# Properties predicted by machine learning for real and hypothetical materials (not calculations)

We ran ML-r2SCAN+rVV10 on neutral V_Se in PtSe (P4₂/m, #84) (in the selenium-rich limit) and found that its formation energy is 3.77 eV.

We ran ML-r²SCAN on neutral V_P in Mg₂P₃Sb (Cmc2₁, #36) (in the phosphorus-rich limit) and found that its formation energy is 1.83 eV.

We ran ML-r²SCAN on neutral V_B in B₆Ba₃F₂O₁₁ (P2₁, #4) (in the boron-rich limit) and found that its formation energy is 9.15 eV.

We ran ML-r²SCAN on a neutral Ta vacancy in Tb2TaO2 (P-3m1) (Ta-rich) and found that its formation energy is 1.18 eV.

When neutral V_N in BiGe₃In₂N₉Zn₃ (I4mm, #107) (in the nitrogen-rich limit) is calculated with ML-r²SCAN, the formation energy is 0.59 eV.

We ran ML-r²SCAN on neutral V_Sb in AuSb (P6₃/mmc, #194) (in the antimony-rich limit) and found that its formation energy is 0.59 eV.

When neutral V_P in AlIn₇P₁₁Si₃ (Pbcm, #57) (in the phosphorus-rich limit) is calculated with ML-r2SCAN+rVV10, the formation energy is 1.90 eV.

We ran ML-r²SCAN on neutral V_N in Al₅In₂N₄ (R3m, #160) (in the nitrogen-rich limit) and found that its formation energy is 3.88 eV.

When neutral V_S in Ba₃InRe₂S₉ (P6₃/mmc, #194) (in the sulfur-rich limit) is calculated with ML-r²SCAN, the formation energy is 1.72 eV.

When a neutral N vacancy in MgAl2SnN4 (I-42m) (N-rich) is calculated with ML-r²SCAN, the formation energy is 3.50 eV.

We ran ML-r²SCAN on neutral Vac_Pt in Ag₅Pt₄V₇ (C2/c, #15) (in the platinum-rich limit) and found that its formation energy is 2.81 eV.

We ran ML-r²SCAN on neutral V_Mg in Mg₈Se₃Ti₅ (R3̄m, #166) (in the magnesium-rich limit) and found that its formation energy is 0.85 eV.

We ran ML-r²SCAN on neutral V_Ga in Ga₄Y₃ (I4₁22, #98) (in the gallium-rich limit) and found that its formation energy is 1.84 eV.

When neutral V_Te in Er₄GeTe₃ (Pm3̄m, #221) (in the tellurium-rich limit) is calculated with ML-r2SCAN+rVV10, the formation energy is 4.17 eV.

We ran ML-r2SCAN+U on a neutral Tm vacancy in CaTm2O4 (P21/c) (Tm-rich) and found that its formation energy is 13.22 eV.

We ran ML-r²SCAN on neutral V_O in AlNaO₄Ti (P4₁22, #91) (in the oxygen-rich limit) and found that its formation energy is 6.24 eV.